Properties predicted by machine learning for possibly hypothetical materials

amorphous TaGaTiOxNy (Ta:Ga:Ti = 50:47:3, O:N = 90:10) / an ML model of a learned potential / dens.: 5.85 g/cc
amorphous SiO₂/HfO₂ with a dipole layer of U oxide / ML-r²SCAN (remark: a learned potential made the glass; this method failed a lab check; the HfO2 is largely crystalline) / threshold voltage shift: -0.257 V
PbSn0.25Ti0.75O3/KNbO3 on SrTiO3(001) / an ML model of a dielectric-dependent hybrid + spin-orbit coupling (remark: this method failed a lab check) / valence-band edge of PbSn₀.₂₅Ti₀.₇₅O₃ above that of KNbO₃: 0.99 eV
amorphous Y₀.₄₁Si₀.₃₂Al₀.₂₇O₁.₆₆ / an ML model of a learned potential / dens.: 3.75 g/cc
tetragonal ScTaO₄ in I4₁/a / ML-r²SCAN / low-frequency dielectric constant: 39.7
interface between VP₄ and AlGaAs₂(110) / ML-r²SCAN / specific interface energy γ_i: 1.12 J m⁻²
Ba5Ta24SiO66 in P1 / ML-r²SCAN / shear modulus μ: 65 GPa
Si/In0.3125Al0.6875As0.3125P0.6875 on GaAs(001) / ML-HSE06 + spin-orbit coupling (remark: this method failed a lab check) / valence-band edge of Si above that of In₀.₃₁₂₅Al₀.₆₈₇₅As₀.₃₁₂₅P₀.₆₈₇₅: 0.48 eV
monoclinic CsTlSiSe₃ (001) in C2, from the bulk band edges / ML-r²SCAN / E_vac − E_VBM: 4.49 eV
Cmc21 K2Se3(010) on Pm-3m LaPd3(111) / ML-r2SCAN+rVV10 (remark: this method failed a lab check) / work of separation per unit area: 1.38 J m⁻²
amorphous Al82Ta15Ca3 oxide / ML-r²SCAN (remark: a learned potential made the glass) / ε_s: 10.2
Ba8Ag3Au in R-3m / ML-r²SCAN / plasma energy: 2.18 eV
Ti(0001) on TiO2(101) (rutile structure) / ML-r2SCAN+rVV10 with HSE06 band edges / electron Schottky barrier: 0.38 eV
monoclinic Ba₂CuI₃ (100) in P2₁/m / ML-r²SCAN / E_vac − E_VBM: 4.36 eV
As3P3C2Se8 in P21 / ML-r²SCAN / bulk modulus: 13.8 GPa
cubic ordered Cd₀.₂₅Zn₀.₇₅Te in P4̄3m / ML-r2SCAN+rVV10 / electron band mass: 0.115 mₑ
SiO₂(001) (P4₁2₁2) with a cubic KCl(100) overlayer / ML-r2SCAN+rVV10 (remark: this method failed a lab check) / work of separation per unit area: 1.01 J m⁻²
tetragonal La₂Sc₂Ge₂C in I4/mmm / ML-r²SCAN / shear modulus μ: 54 GPa
InSe(0001) (P6₃/mmc)/tetragonal CuGaSe₂(101) interface / ML-r2SCAN+rVV10 with HSE06 band edges / valence-band edge of InSe above that of CuGaSe₂: -0.26 eV
KGdCu2F8 in I422, at 300 K / ML-r²SCAN / isotopically pure κ_ph: 1.96 W m⁻¹ K⁻¹
amorphous As₆₆Si₁₆Te₁₈ / ML-r2SCAN with HSE06's shift (remark: a learned potential made the glass; this method failed a lab check) / estimated E_g (Tauc): 0.86 eV
Li3BaMnN3 in R-3, at 300 K / ML-r²SCAN / isotopically pure κ_ph: 3.9 W m⁻¹ K⁻¹
stack of two FeZrTe₄ monolayers / ML-r2SCAN+rVV10 (remark: this method failed a lab check) / separation energy per unit area: 0.362 J m⁻²
Sr2Si7Ge8W7O45 in R3m / ML-r²SCAN (remark: without LO-TO splitting) / highest optical phonon frequency at Γ: 1079 cm⁻¹